glassy (Te0.81Hf0.19)O2
functional: ML-r²SCAN+rVV10
remark: a learned potential made the glass
formation energy: -1.6 eV/atom